Estimated by a model fitted to DFT

{"compound": "cubic Laves phase ScNi2(110) on hexagonal Ti3Se4(10-10)", "method": "surrogate r²SCAN+rVV10", "work of separation [J/m²]": 2.1}
{"compound": "B2 LiTl(111) on tetragonal Zr2Si(101)", "method": "surrogate r²SCAN+rVV10", "work of separation [J/m²]": 2.1}
{"compound": "hexagonal Hf(0001) on orthorhombic perovskite SrRuO3(010)", "method": "surrogate r²SCAN+rVV10", "work of separation [J/m²]": 6}
{"compound": "cubic PtAl(111) on rhombohedral RbTmS2(0001)", "method": "surrogate r²SCAN+rVV10", "remark": "this method failed a lab check: work of separation", "work of separation [J/m²]": 0.5}
{"compound": "cubic ThN(111) on monoclinic Al2O3(100)", "method": "surrogate r²SCAN+rVV10", "remark": "this method failed a lab check: work of separation", "work of separation [J/m²]": 1}
{"compound": "tetragonal Nb5Se4(110) on tetragonal MoO2(100)", "method": "surrogate r²SCAN+rVV10", "work of separation [J/m²]": 0.9}
{"compound": "monoclinic CuAl(11-2) on hexagonal Nb3Se4(10-10)", "method": "surrogate r²SCAN+rVV10", "work of separation [J/m²]": 1.7}
{"compound": "hexagonal Dy(10-11) on α-W(110)", "method": "surrogate r²SCAN+rVV10", "work of separation [J/m²]": 3.6}
{"compound": "Cd(0001) on SrMoO4(112) (scheelite structure)", "method": "surrogate r²SCAN+rVV10", "remark": "this method failed a lab check: a work of adhesion's change between two substrates", "work of separation [J/m²]": 0.4}
{"compound": "cubic TmMg(110) on monoclinic Co2Al9(001)", "method": "surrogate r²SCAN+rVV10", "work of separation [J/m²]": 2.8}
{"compound": "cubic TaN(100) on hexagonal ZnS(0001)A", "method": "surrogate r²SCAN+rVV10", "remark": "this method failed a lab check: work of separation", "work of separation [J/m²]": 0.8}
{"compound": "monoclinic NbSb2(001) on orthorhombic Fe3C(010)", "method": "surrogate r²SCAN+rVV10", "work of separation [J/m²]": 3.6}
{"compound": "P6/mmm HfB2(11-20) on P63/mmc ZrNi3(0001)", "method": "surrogate r²SCAN+rVV10", "work of separation [J/m²]": 4.5}
{"compound": "rhombohedral PdCoO2(01-12) on cubic CoSi2(111)", "method": "surrogate r²SCAN+rVV10", "work of separation [J/m²]": 2.2}
{"compound": "tetragonal AlGaAs2(001) [zincblende (100)] on t-ZrO2(001)", "method": "surrogate r²SCAN+rVV10", "work of separation [J/m²]": 0.5}
{"compound": "α-Ta(110) on cubic FeNi3(110)", "method": "surrogate r²SCAN+rVV10", "work of separation [J/m²]": 4.8}
{"compound": "Fm-3m LiI(110) on F-43m GaSb(110)", "method": "surrogate r²SCAN+rVV10", "work of separation [J/m²]": 0.5}
{"compound": "P4/mmm CoPt(100) on P63/mmc Ru2B3(10-10)", "method": "surrogate r²SCAN+rVV10", "work of separation [J/m²]": 4}
{"compound": "I4/mcm Ta2Ni(110) on P6/mmm YGa2(0001)", "method": "surrogate r²SCAN+rVV10", "work of separation [J/m²]": 3.8}
{"compound": "B2 TmTl(100) on kesterite-type Cu2ZnSnS4(100)", "method": "surrogate r²SCAN+rVV10", "remark": "this method failed a lab check: work of separation", "work of separation [J/m²]": 3.3}
{"compound": "monoclinic MoO2(100) on trigonal SiO2(10-10)", "method": "surrogate r²SCAN+rVV10", "remark": "this method failed a lab check: work of separation", "work of separation [J/m²]": 4}
{"compound": "Fm-3m Cu(111) on P63mc CdSe(0001)B", "method": "surrogate r²SCAN+rVV10", "remark": "this method failed a lab check: work of separation", "work of separation [J/m²]": 1.5}
{"compound": "body-centered cubic V(110) on trigonal PtS2(0001)", "method": "surrogate r²SCAN+rVV10", "remark": "this method failed a lab check: work of separation", "work of separation [J/m²]": 2.9}
{"compound": "tetragonal Cu2CdGeSe4(103) on orthorhombic MgB7(001)", "method": "surrogate r²SCAN+rVV10", "work of separation [J/m²]": 1.9}